GaAs/In0.0625Ga0.9375As0.875P0.125 grown on In0.4375Al0.5625As0.75P0.25(110) | ML-HSE06 + spin-orbit coupling | predicted E_g(first layer) 0.78 eV
In0.5Al0.375Ga0.125As/Al0.125Ga0.875Sb grown on InP(001) | ML-HSE06 + spin-orbit coupling | predicted E_g(first layer) 1.18 eV
GaAs0.4375P0.5625/In0.75Ga0.25As grown on In0.125Al0.875Sb(001) | ML-HSE06 + spin-orbit coupling | predicted E_g(first layer) 0.232 eV
AlSb/In0.625Al0.1875Ga0.1875As grown on AlP0.25Sb0.75(001) | ML-HSE06 + spin-orbit coupling | predicted E_g(first layer) 1.26 eV
In0.125Ga0.875As0.3125Sb0.6875/GaSb grown on GaSb(001) | ML-HSE06 + spin-orbit coupling | predicted E_g(first layer) 0.294 eV
Zn0.5625Mg0.4375S0.125Se0.875/Hg0.1875Zn0.375Cd0.125Mg0.3125S grown on GaAs(001) | ML-HSE06 + spin-orbit coupling | predicted E_g(first layer) 2.85 eV
In0.6875Ga0.3125As/Al0.0625Ga0.9375As grown on GaAs(110) | ML-HSE06 + spin-orbit coupling | predicted E_g(first layer) 0.526 eV
Ge0.9375Sn0.0625/Si0.8125Ge0.1875 on In0.325Ga0.675As(110) | ML-HSE06 + spin-orbit coupling | predicted E_g(first layer) 0.277 eV